Rough figures, taken from calculations and perturbed at random

monoclinic HfO2 [P21/c], nearest-neighbour pair of Mg substituting for Hf and an extra H atom between lattice sites
functional: approximate HSE06
remark: the host may rearrange around Mg_Hf–H_i(+1)
transition level above valence band (+1/-1): 0.65 eV